ML estimates for materials that may not exist (not first-principles results):

When Mg7Zr2Ge7Ru7Rh8 in F-43m is calculated with ML-r2SCAN, the Θ_D is 424 K.
We ran ML-r2SCAN+rVV10 shifted to the HSE06 gap on trigonal Mn₂H₂Br₃Cl in P3m1, no. 156 and found that its real part of the refractive index for E ∥ c at 589 nm is 1.92.
We ran ML-r2SCAN on tetragonal HfFeGaN in P4/nmm, no. 129 and found that its density of states at the Fermi energy is 0.347 per eV per atom.
We ran ML-r2SCAN+rVV10 on triclinic Se₂₄H₂₀N₆O₂ in P1̄, no. 2 and found that its band gap pressure coefficient is -88 meV/GPa.
We ran ML-r2SCAN+U+rVV10 shifted to the HSE06 gap on Cu2PuCl6 in C2/m and found that its refractive index n (λ → ∞) is 2.30.
When InGaAs (62.5% In)/SiGe (50% Ge) (substrate: Ge(001)) is calculated with ML-HSE06 + spin-orbit coupling, the estimated band gap E_g of the second layer is 0.74 eV.
When tetragonal LaSc₄Ni₅ in P4/mmm, no. 123 is calculated with ML-r2SCAN, the crystal density is 6.11 g/cc.
When triclinic C₉H₈P₄O₂Se in P1̄, no. 2 is calculated with ML-r2SCAN+rVV10 shifted to the HSE06 gap, the ideal PCE at 0.5 μm absorber thickness (direct transitions only) is 0.9 %.
We ran ML-r2SCAN on cubic Y₂Mg₃Ta₃Ga₂AgPd₇ in Fm3̄m, no. 225 and found that its imaginary part of the dielectric function at 633 nm is 17.0.
When tetragonal LaSeCl in P4/nmm, no. 129 is calculated with ML-r2SCAN shifted to the HSE06 gap + spin-orbit coupling, the birefringence value (Δn) at λ = 589 nm is 0.141.
When hexagonal Li₂CaTi₂Rh in P6₃/mmc, no. 194 is calculated with ML-r2SCAN, the ρλ along the most favorable axis is 19.3 ×10⁻¹⁶ Ω m².
We ran ML-r2SCAN+U+rVV10 on monoclinic Fe₄Ta₂Se₉ in C2, no. 5 and found that its saturation magnetization is 0.002 T.